Compound & Space group & System & Theory & Remark & Result \\
\hline
In0.5Ga0.5Sb/In0.1875Al0.8125As0.5Sb0.5 on In0.875Al0.125As(001) & - & - & ML-HSE06 + SOC & this method failed a lab check & hole barrier from the first layer into the second 0.86 eV \\
Ga$_{7}$FeSb$_{8}$ & F$\bar{4}$3m & Ru atom occupying a Fe lattice site (RuFe) & ML-HSE06 & further charges may be stable & transition level above valence band (0/-1) 0.51 eV \\